* melt-quenched amorphous Si29Te30S41: ML-r2SCAN+rVV10 (remark: a learned potential made the glass) mass density (ρ) 3.07 g cm⁻³
* melt-quenched amorphous 71SrO–19.7ZrO2–9.3Lu2O3 (mol%): ML-r2SCAN+rVV10 (remark: a learned potential made the glass) mass density (ρ) 5.31 g cm⁻³
* melt-quenched amorphous Co61N24Hf15: ML-DFT-r2SCAN (remark: a learned potential made the glass) mass density (ρ) 9.74 g cm⁻³
* melt-quenched amorphous Ge34Si16Sb12Se38: ML-r2SCAN+rVV10 (remark: a learned potential made the glass) mass density (ρ) 4.50 g cm⁻³